Machine-learning estimates, not calculations

Compound  Method  Remark  Work of separation [J/m²]
Ta2AlC(0001) [P6_3/mmc]/MgB2(10-11) [P6/mmm]  estimated r²SCAN+rVV10  -  4.2
TiAlN2(001) [P4/mmm] [rock salt (100)]/Ba2TiO4(001) [P2_1/c]  estimated r²SCAN+rVV10  this method failed a lab check: work of separation  1.28
ScSb(100) [Fm-3m]/CaNb2O4(100) [Pbcm]  estimated r²SCAN+rVV10  this method failed a lab check: work of separation  1.19
YSi(010) [Cmcm]/LaAsTe(001) [Pnma]  estimated r²SCAN+rVV10  this method failed a lab check: work of separation  1.43
Sn(110) [I4_1/amd]/Te(10-10) [P3_121]  estimated r²SCAN+rVV10  this method failed a lab check: work of separation  0.53
Nb21S8(100) [I4/m]/TmIn3(100) [Pm-3m]  estimated r²SCAN+rVV10  -  2.37
Mo3Si(100) [Pm-3n]/Rh(111) [Fm-3m]  estimated r²SCAN+rVV10  -  4.88
BaHCl(001) [P4/nmm]/SrSe(100) [Fm-3m]  estimated r²SCAN+rVV10  -  0.72
Nb2Se(001) [C2/m]/TiB(001) [Pnma]  estimated r²SCAN+rVV10  -  2.43
TaNi3(001) [Pmmn]/Zr2InN(0001) [P6_3/mmc]  estimated r²SCAN+rVV10  -  4.75
LaPb3(110) [Pm-3m]/Ca(110) [Fm-3m]  estimated r²SCAN+rVV10  -  1.75
V2AlC(10-10) [P6_3/mmc]/RbI(110) [Fm-3m]  estimated r²SCAN+rVV10  this method failed a lab check: work of separation  0.31